Estimates from a network trained on simulations for real and hypothetical materials (not calculations)

crystal & symmetry & system & method & defect formation enthalpy ΔH$_f$ [eV] \\
\hline
TaHfO$_4$ & I4$_1$md, tetragonal & neutral missing Hf atom, Hf-rich conditions & ML-r2SCAN+U & 2.02 \\
SrHf3Cu4 & R-3m & neutral Cu vacancy, Cu-rich & ML-DFT-r2SCAN & 1.13 \\
Ba$_{12}$Ca$_4$LaAs$_3$Te$_{10}$ & Pm, monoclinic & neutral missing Te atom, Te-rich conditions & ML-r2SCAN+rVV10 & 4.62 \\
CaNb$_6$Se$_8$ & Imm2, orthorhombic & neutral missing Ca atom, Ca-rich conditions & ML-DFT-r2SCAN & 3.08 \\